{"formula": "monoclinic GeMgSi", "sg": "C2", "xc": "ML-DFT-r2SCAN", "maximum shear piezoelectric coefficient d [pC/N]": 6.1}
{"formula": "NASICON-type Na3O12P3Sc2", "sg": "Cc", "xc": "ML-DFT-r2SCAN", "maximum shear piezoelectric coefficient d [pC/N]": 6.1}
{"formula": "tetragonal FGaHg2O3", "sg": "I4mm", "xc": "ML-DFT-r2SCAN", "maximum shear piezoelectric coefficient d [pC/N]": 5.8}
{"formula": "orthorhombic FeGa2N7Sr6", "sg": "P2_12_12", "xc": "ML-r2SCAN and PBEsol+U", "maximum shear piezoelectric coefficient d [pC/N]": 10.3}
{"formula": "AgMgInSe3", "sg": "Cm", "xc": "ML-r2SCAN+rVV10 and r2SCAN", "maximum shear piezoelectric coefficient d [pC/N]": 14.4}
{"formula": "ErAl3(ScO3)4", "sg": "R32", "xc": "ML-DFT-r2SCAN", "maximum shear piezoelectric coefficient d [pC/N]": 8.5}
{"formula": "hexagonal cadmium chloride (CdCl2)", "sg": "P6_3mc", "xc": "ML-r2SCAN+rVV10 and r2SCAN", "maximum shear piezoelectric coefficient d [pC/N]": 3.7}
{"formula": "tetragonal niobium copper aluminum sulfide (NbCuAl2S4)", "sg": "I-42m", "xc": "ML-DFT-r2SCAN", "maximum shear piezoelectric coefficient d [pC/N]": 4.2}
{"formula": "tetragonal silver cadmium aluminum sulfide (AgCd2AlS4)", "sg": "I-42m", "xc": "ML-DFT-r2SCAN", "maximum shear piezoelectric coefficient d [pC/N]": 13.2}
{"formula": "orthorhombic Cd2Cs2O3SeSr", "sg": "Cmc2_1", "xc": "ML-DFT-r2SCAN", "maximum shear piezoelectric coefficient d [pC/N]": 15.8}
{"formula": "rhombohedral BeSSeZn", "sg": "R3m", "xc": "ML-r2SCAN+rVV10 and r2SCAN", "maximum shear piezoelectric coefficient d [pC/N]": 1.88}
{"formula": "Ca2OS", "sg": "Cm", "xc": "ML-DFT-r2SCAN", "maximum shear piezoelectric coefficient d [pC/N]": 15.4}
{"formula": "Cs3MoO3F3", "sg": "R3", "xc": "ML-DFT-r2SCAN", "maximum shear piezoelectric coefficient d [pC/N]": 15.8}
{"formula": "triclinic hafnium tin oxide (Hf7SnO16)", "sg": "P1", "xc": "ML-DFT-r2SCAN", "maximum shear piezoelectric coefficient d [pC/N]": 11.9}
{"formula": "monoclinic potassium magnesium fluoride (K3Mg2F7)", "sg": "C2", "xc": "ML-r2SCAN+U and HSE06", "maximum shear piezoelectric coefficient d [pC/N]": 3.7}
{"formula": "tetragonal O8Rb3Ta", "sg": "I-42m", "xc": "ML-DFT-r2SCAN", "maximum shear piezoelectric coefficient d [pC/N]": 25.1}
{"formula": "triclinic calcium zinc selenide (CaZnSe2)", "sg": "P1", "xc": "ML-r2SCAN+rVV10 and r2SCAN", "maximum shear piezoelectric coefficient d [pC/N]": 47}
{"formula": "monoclinic In2O4SiZn", "sg": "Pc", "xc": "ML-DFT-r2SCAN", "maximum shear piezoelectric coefficient d [pC/N]": 30.1}
{"formula": "tetragonal Ag4Ga2Mg2S3Se8Sn2", "sg": "I-42m", "xc": "ML-r2SCAN+rVV10 and r2SCAN", "maximum shear piezoelectric coefficient d [pC/N]": 12.2}
{"formula": "monoclinic GeN4SiSr2", "sg": "Cc", "xc": "ML-DFT-r2SCAN", "maximum shear piezoelectric coefficient d [pC/N]": 22.5}
{"formula": "NaCa2YO4", "sg": "I-42m", "xc": "ML-DFT-r2SCAN", "maximum shear piezoelectric coefficient d [pC/N]": 11.6}
{"formula": "rhombohedral BFTe", "sg": "R3m", "xc": "ML-r2SCAN+rVV10 and r2SCAN", "maximum shear piezoelectric coefficient d [pC/N]": 21.2}
{"formula": "orthorhombic Cu2MgS4Si", "sg": "Pmn2_1", "xc": "ML-DFT-r2SCAN", "maximum shear piezoelectric coefficient d [pC/N]": 6.8}
{"formula": "triclinic MnNiO7P2", "sg": "P1", "xc": "ML-r2SCAN+U and HSE06", "maximum shear piezoelectric coefficient d [pC/N]": 19.2}